Within ML-r2SCAN meta-GGA, the (1 1 0) surface plane of Hf₃Te in #82 is found to have an adsorption energy E_ads of S at the r2SCAN level of -3.28 eV. Within an ML model of the study of adsorption in HSE06+D4 (starting from r2SCAN's structures), the (1 0 0) surface plane of TeGe in #216 is found to have an energy change on fluorine adsorption using the HSE06 hybrid functional with Grimme's D4 dispersion of -0.08 eV. The (02-21) surface plane of Sn₅AgTe₄ in #146 was studied in ML-RPBE, where its energy of sulfur adsorption with the revised Perdew–Burke–Ernzerhof (RPBE) functional equals 0.14 eV. Within ML-RPBE, the (10-12) surface plane of AlHfCu₂ in #194 is found to have a RPBE adsorption energy of OH of -1.78 eV. Within an ML model of the study of adsorption in HSE06+D4 (starting from r2SCAN's structures), the (001) surface of HfNbAs in I4/mmm is found to have an energy change on hydrogen adsorption using the HSE06 hybrid functional with Grimme's D4 dispersion of -0.32 eV. The (10-10) surface plane of GaCr₃ in #194 was studied in an ML model of the study of adsorption in HSE06 (starting from r2SCAN's structures), where its HSE06 adsorption energy of S equals -2.34 eV. Within ML-RPBE, the (1 3 0) surface plane of CoBaGe₂ in #63 is found to have an energy of carbon adsorption with the revised Perdew–Burke–Ernzerhof (RPBE) functional of 2.93 eV. Within ML-r2SCAN meta-GGA, the (10-10) surface plane of CaCu5-type Ni₅Th is found to have a r²SCAN adsorption energy of HCOO of -3.43 eV. Within ML-RPBE, the (0 1 1) surface plane of In₂RaP₂ in #11 is found to have an energy of carbon adsorption with the revised Perdew–Burke–Ernzerhof (RPBE) functional of 4.10 eV. The (2 0 1) surface plane of GaPd₂Pr₂ in #127 was studied in ML-RPBE, where its energy of hydrogen adsorption with the revised Perdew–Burke–Ernzerhof (RPBE) functional equals -0.34 eV. Within ML-RPBE, the (001) surface of Y3Sn in P21/m is found to have a RPBE adsorption energy of CO of -2.47 eV. Within an ML model of the study of adsorption in HSE06 (starting from r2SCAN's structures), the (0 2 3) surface plane of Ti₃O₄Br in #63 is found to have a HSE06 adsorption energy of H of -0.21 eV. Within ML-RPBE, the (110) surface of CoBe3 in Pm-3m is found to have a RPBE adsorption energy of H₂O of -0.61 eV. The (2-1-12) surface plane of ZrLa₂CaSe₆ in #162 was studied in an ML model of the study of adsorption in HSE06+D4 (starting from r2SCAN's structures), where its energy of adsorption of CO from the D4-corrected HSE06 hybrid functional equals -0.62 eV. The (10-12) surface of MgAu3Ga2 in P-3m1 was studied in an ML model of the study of adsorption in HSE06 (starting from r2SCAN's structures), where its energy of adsorption of CO from the Heyd–Scuseria–Ernzerhof (HSE06) functional equals -0.28 eV. Within ML-RPBE, the (10-10) surface of HfRh6Si4 in P-6m2 is found to have an energy of sulfur adsorption with the revised Perdew–Burke–Ernzerhof (RPBE) functional of -2.11 eV.